Estimates, from a fitted model

# ML-estimated forbidden gap [eV]; ML-estimated formation enthalpy [eV atom⁻¹]; ML-estimated polycrystalline Young's modulus [GPa]
Mn2As7Os2 is 0.49 -0.30 204
Cs5ZrAs3Se12 is 1.55 -0.9 18.8
LaKS7P2 is 3.26 -1.1 33.1
barium tantalum tungsten oxide (Ba4Ta2WO12) is 3.80 -3.1 150
AlNbPb2O6 is 3.28 -2.4 183
La4AlSbS9 [P41212] is 2.22 -1.9 67
manganese lanthanum samarium oxide (Mn2La1.9Sm0.1O5) is 2.94 -3.0 148
AgScSe0.5S1.5 is 1.74 -1.4 72
Er2Rb2Sb2Se9 [C2/m] is 1.42 -1.1 34.2
Cd2AgAlSe4 is 1.86 -0.70 46.4
Cu2SeSnTe3Zn is 0.80 -0.34 59
Cs2GdCu3S4 is 2.23 -1.2 56
Li2Te0.96Se0.04WO6 is 4.02 -2.0 78
NaSbS8H4C2 is 2.74 -0.24 18.3
tin bismuth oxide (Sn0.9Bi0.1O2) is 3.78 -1.9 239
Co2.9Fe0.1Bi6S10I is 0.82 -0.38 51